Ga4 Ge3 Hf1 Ir5 (P4/mmm, #123); ML-DFT (r2SCAN); ε_2 at 0.75 eV excluding the intraband (Drude) term: 28.1
Ca2CoCuSn4Pd8 (R-3m); ML-DFT (r2SCAN); ε_2 at 0.75 eV excluding the intraband (Drude) term: 42.0
ZrVPd6 intermetallic (P4/mmm, #123); ML-DFT (r2SCAN); ε_2 at 0.75 eV excluding the intraband (Drude) term: 22.5
Ba1 Ge4 Mg3 (P4/mmm, #123); ML-DFT (r2SCAN); ε_2 at 0.75 eV excluding the intraband (Drude) term: 28.9
Ir1 Ni1 Tc2 Y2 Zn2 (R3m, #160); ML-DFT (r2SCAN); ε_2 at 0.75 eV excluding the intraband (Drude) term: 56
Ba3 Ca2 In6 Mn4 Pd6 (Pm, #6); ML-DFT (r2SCAN); ε_2 at 0.75 eV excluding the intraband (Drude) term: 42.3
C3 S1 Y4 (R3m, #160); ML-r2SCAN+rVV10; ε_2 at 0.75 eV excluding the intraband (Drude) term: 13.9
Au2 Co1 Li1 Mg3 Nb8 Sc2 (P-4m2, #115); ML-DFT (r2SCAN); ε_2 at 0.75 eV excluding the intraband (Drude) term: 64
Mg2 Ni6 Sc1 Sn1 W2 (P4/mmm, #123); ML-r2SCAN+rVV10; ε_2 at 0.75 eV excluding the intraband (Drude) term: 43.1
NbVZnAl intermetallic (F-43m, #216); ML-DFT (r2SCAN); ε_2 at 0.75 eV excluding the intraband (Drude) term: 26.5
yttrium titanium palladium silicide (Y2TiPd5Si2) (P4/mbm, #127); ML-DFT (r2SCAN); ε_2 at 0.75 eV excluding the intraband (Drude) term: 41.9
La2CdPd2 intermetallic (P4/mbm, #127); ML-DFT (r2SCAN); ε_2 at 0.75 eV excluding the intraband (Drude) term: 50.1
Sc5NbRu6 intermetallic (Immm, #71); ML-DFT (r2SCAN); ε_2 at 0.75 eV excluding the intraband (Drude) term: 16.3
Zr2Ir3Mo intermetallic (P63/mmc, #194); ML-DFT (r2SCAN); ε_2 at 0.75 eV excluding the intraband (Drude) term: 58
In4Ir7As6 (Im-3m); ML-DFT (r2SCAN); ε_2 at 0.75 eV excluding the intraband (Drude) term: 17.1
HfNbZn intermetallic (Amm2, #38); ML-DFT (r2SCAN); ε_2 at 0.75 eV excluding the intraband (Drude) term: 59
sodium aluminum gallium nitride (Na3Al2Ga4N6) (Pmm2, #25); ML-DFT (r2SCAN); ε_2 at 0.75 eV excluding the intraband (Drude) term: 2.33
Al2 Au3 Pd2 Pt2 Te10 (P1, #1); ML-r2SCAN+rVV10; ε_2 at 0.75 eV excluding the intraband (Drude) term: 23.6
TaZr2Ni9 intermetallic (P4/mmm, #123); ML-DFT (r2SCAN); ε_2 at 0.75 eV excluding the intraband (Drude) term: 16.5
TiIrMoCe intermetallic (P4mm, #99); ML-DFT (r2SCAN); ε_2 at 0.75 eV excluding the intraband (Drude) term: 60
La3Ag2In7 intermetallic (Cmmm, #65); ML-DFT (r2SCAN); ε_2 at 0.75 eV excluding the intraband (Drude) term: 46.2
P2Te (P-3m1); ML-r2SCAN+rVV10; ε_2 at 0.75 eV excluding the intraband (Drude) term: 29.2
Fe2MnSc intermetallic (P4/mmm, #123); ML-DFT (r2SCAN); ε_2 at 0.75 eV excluding the intraband (Drude) term: 40.5
Pr3Fe4Ni5Pt6 intermetallic (I4/mmm, #139); ML-DFT (r2SCAN); ε_2 at 0.75 eV excluding the intraband (Drude) term: 51.0